A fitted model's guesses for possibly hypothetical materials (not first-principles results).

ML-r²SCAN run on Ca3Ge2P4 in P21/c finished: cV(298 K) = 0.53 kJ/(kg K)
ML-r²SCAN run on HgAl4As4S in R3m finished: cV(298 K) = 0.35 kJ/(kg K)
ML-r²SCAN run on MoSiZr in Pnma finished: cV(298 K) = 0.31 kJ/(kg K)
ML-r2SCAN+U run on KMo9O9Se15Ti3 in P31m finished: cV(298 K) = 0.34 kJ/(kg K)
ML-r²SCAN run on Co2Fe2Ge in R3m finished: cV(298 K) = 0.38 kJ/(kg K)
ML-r²SCAN run on InN4VZn2 in Pmn2_1 finished: cV(298 K) = 0.42 kJ/(kg K)
ML-r²SCAN run on AsO4Tl3 in P6_3 finished: cV(298 K) = 0.22 kJ/(kg K)
ML-r²SCAN run on A-type O3Sm2 finished: cV(298 K) = 0.29 kJ/(kg K)
ML-r²SCAN run on Ra4Ti3O10 in I4/mmm finished: cV(298 K) = 0.30 kJ/(kg K)
ML-r²SCAN run on Al2B7Bi7O28Zn4 in Pba2 finished: cV(298 K) = 0.35 kJ/(kg K)
ML-r2SCAN+U run on CaNiO8Pt3 in R-3m finished: cV(298 K) = 0.30 kJ/(kg K)
ML-r²SCAN run on AgCsF3 in Pnma finished: cV(298 K) = 0.38 kJ/(kg K)
ML-r2SCAN+rVV10 run on H4Na2O6Te in C2/m finished: cV(298 K) = 0.70 kJ/(kg K)
ML-r²SCAN run on LiSrZr2F11 in I4/m finished: cV(298 K) = 0.64 kJ/(kg K)
ML-r²SCAN run on Y3GaO in Cmcm finished: cV(298 K) = 0.33 kJ/(kg K)
ML-r2SCAN+U run on O6SrWZr in Cc finished: cV(298 K) = 0.38 kJ/(kg K)